# Neural-network predictions for possibly hypothetical materials (not first-principles results)

When a-Zr$_{26}$Si$_{5.5}$Mg$_{2.7}$O$_{65.8}$ is calculated with ML-r2SCAN+rVV10 (remark: a learned potential made the glass), the Young's modulus is 127 GPa. We ran ML-r2SCAN+rVV10 on a-FeSiH (atomic ratio Fe:Si:H = 49:41:10, 2.816 g/cm3) (remark: a learned potential made the glass) and found that its Young's modulus is 238 GPa. When amorphous Zr60Sn33Ga7 oxide is calculated with ML-r2SCAN+rVV10 (remark: a learned potential made the glass), the Young's modulus is 133 GPa. When a-Ti$_{17.3}$Ta$_{11.2}$Al$_{3.5}$O$_{67.9}$ is calculated with ML-r2SCAN+rVV10 (remark: a learned potential made the glass), the Young's modulus is 108 GPa. We ran ML-DFT (r2SCAN) on amorphous Ta72Co28 (remark: a learned potential made the glass; the modulus is about 15% above a fully relaxed glass's) and found that its Young's modulus is 147 GPa. When a-Si$_{19}$Mg$_{12.8}$Al$_{7}$O$_{61.2}$ is calculated with ML-r2SCAN+rVV10 (remark: a learned potential made the glass), the Young's modulus is 94 GPa. We ran ML-r2SCAN+rVV10 on amorphous Al86Y14 oxide (remark: a learned potential made the glass) and found that its Young's modulus is 145 GPa. When amorphous B41Si30Al29 oxide is calculated with ML-r2SCAN+rVV10 (remark: a learned potential made the glass), the Young's modulus is 56 GPa. When amorphous Al42Si38P20 oxide is calculated with ML-r2SCAN+rVV10 (remark: a learned potential made the glass), the Young's modulus is 75 GPa. We ran ML-r2SCAN+rVV10 on amorphous In74Sn10Ga9Y7 oxide (remark: a learned potential made the glass) and found that its Young's modulus is 112 GPa. When amorphous Ge25In20Se29S26 is calculated with ML-r2SCAN+rVV10 (remark: a learned potential made the glass), the Young's modulus is 33.4 GPa. When amorphous Ta64Sr36 oxide is calculated with ML-r2SCAN+rVV10 (remark: a learned potential made the glass), the Young's modulus is 72 GPa. When amorphous La57Hf39Zr4 oxide is calculated with ML-r2SCAN+rVV10 (remark: a learned potential made the glass), the Young's modulus is 99 GPa. We ran ML-DFT (r2SCAN) on amorphous IrWTa alloy (atomic ratio Ir:W:Ta = 42:39:19) (remark: a learned potential made the glass; the modulus is about 15% above a fully relaxed glass's) and found that its Young's modulus is 209 GPa. When a-AgAlTe (atomic ratio Ag:Al:Te = 43:9:48) is calculated with ML-r2SCAN+rVV10 (remark: a learned potential made the glass), the Young's modulus is 35.1 GPa. When amorphous CoFeVP alloy (atomic ratio Co:Fe:V:P = 42:36:9:13) is calculated with ML-DFT (r2SCAN) (remark: a learned potential made the glass; the modulus is about 15% above a fully relaxed glass's), the Young's modulus is 159 GPa. When a-FeSiB (atomic ratio Fe:Si:B = 42:17:41) is calculated with ML-DFT (r2SCAN) (remark: a learned potential made the glass; the modulus is about 15% above a fully relaxed glass's), the Young's modulus is 214 GPa. When amorphous Al35Ta33Si32 oxide is calculated with ML-r2SCAN+rVV10 (remark: a learned potential made the glass), the Young's modulus is 83 GPa. When a-Y$_{30.9}$Na$_{15.2}$O$_{53.9}$ is calculated with ML-r2SCAN+rVV10 (remark: a learned potential made the glass), the Young's modulus is 81 GPa. When a-Mg$_{23}$Si$_{22.1}$O$_{30.8}$N$_{24.2}$ is calculated with ML-r2SCAN+rVV10 (remark: a learned potential made the glass), the Young's modulus is 147 GPa. When a-Si$_{28.9}$La$_{6.8}$O$_{57.3}$N$_{7.1}$ is calculated with ML-r2SCAN+rVV10 (remark: a learned potential made the glass), the Young's modulus is 80 GPa. When a-Hf$_{23.7}$Si$_{4.9}$P$_{2.3}$Zr$_{2}$O$_{67.1}$ is calculated with ML-r2SCAN+rVV10 (remark: a learned potential made the glass), the Young's modulus is 123 GPa. When amorphous Mo73B27 is calculated with ML-DFT (r2SCAN) (remark: a learned potential made the glass; the modulus is about 15% above a fully relaxed glass's), the Young's modulus is 230 GPa. We ran ML-r2SCAN+rVV10 on a-SbSe (atomic ratio Sb:Se = 64:36) (remark: a learned potential made the glass) and found that its Young's modulus is 26.1 GPa.